# ML estimates for known or invented materials

Calculations on the Ge(N) defect in Mg8ZnN6 in P63/mcm, no. 193 with an ML model of the study of a defect (r2SCAN, against HSE06's band edges) (remark: further charges may be stable) yield a mid-gap defect formation energy in the most favourable chemical-potential limit of 4.95 eV. With ML-r2SCAN+rVV10, we obtain for a-Si0.82Nb0.18O0.552N1.025 (remark: a learned potential made the glass) a tensile modulus of 171 GPa. With ML-r2SCANh, we obtain for PbZrO4 in P21212 (remark: without LO-TO splitting) an ω_max(Γ) of 713 cm⁻¹. Calculations on monoclinic HfS3(001) on a tetragonal CuGaS2(103) substrate with ML-r2SCAN+rVV10 with HSE06 band edges yield a valence band lineup (HfS3 measured from CuGaS2) of -0.87 eV. With ML-r²SCAN, we obtain for Th in P63/mmc a plasma energy ħω_p of 6.07 eV. Calculations on CuPd(110) on top of AlN(11−20) (wurtzite structure) with ML-r2SCAN+rVV10 (remark: this method failed a lab check) yield an ideal work of separation (W_sep) of 2.12 J m⁻². With ML-r²SCAN, we obtain for RuIrZn6 in Pmm2 a heat of formation of -0.18 eV per atom. With ML-r²SCAN, we obtain for SrCr2In3 in P6/mmm, no. 191 a plasma energy ħω_p of 2.96 eV. Calculations on the Ga–Ti antisite pair in Ti2GaC in P63/mmc, no. 194 (charge: 0) with ML-r²SCAN yield a swap energy ΔE_swap for two nearby atoms of 4.61 eV. Calculations on a (211) slab of AgZnGaSe3 in Cm, no. 8 with ML-r²SCAN yield an ionization potential (IP) of 5.79 eV. With ML-r²SCAN, we obtain for La6Ir3Pt in P21/m, no. 11 a predicted band-gap energy of 0.00 eV. With an ML model of a dielectric-dependent hybrid + spin-orbit coupling, we obtain for PbTiO3/AgTaO3 on Sr0.5Pb0.5TiO3(001) (remark: this method failed a lab check) a valence band lineup (PbTiO3 measured from AgTaO3) of 0.52 eV.